Estimated by a model fitted to DFT

R-3m Pt3Te4(0001) on F-43m GaAs(111)B
functional: estimated r²SCAN+rVV10
remark: this method failed a lab check: work of separation
work of separation: 0.51 J m⁻²

Im-3m Fe(100)/R-3m RbTbSe2(10-14) junction
functional: estimated r²SCAN+rVV10
remark: this method failed a lab check: work of separation
work of separation: 1.08 J m⁻²

I4/mmm VNi3(001) on Cmcm Zr3AlN(021)
functional: estimated r²SCAN+rVV10
work of separation: 4.45 J m⁻²

I4/mmm TiAl3(001) on P6/mmm ZrB2(11-20)
functional: estimated r²SCAN+rVV10
work of separation: 3.92 J m⁻²

Cmcm HfSi2(010)/Fm-3m LaMg3(110) junction
functional: estimated r²SCAN+rVV10
work of separation: 2.46 J m⁻²

Fm-3m Pd(100)/I-42m Cu2CdGeTe4(001) junction
functional: estimated r²SCAN+rVV10
remark: this method failed a lab check: work of separation
work of separation: 2.32 J m⁻²

Pmmn TaNi3(100)/P63/mmc Cd(0001) junction
functional: estimated r²SCAN+rVV10
work of separation: 2.49 J m⁻²

Fm-3m ThN(100)/F-43m CdTe(110) junction
functional: estimated r²SCAN+rVV10
remark: this method failed a lab check: work of separation
work of separation: 1.07 J m⁻²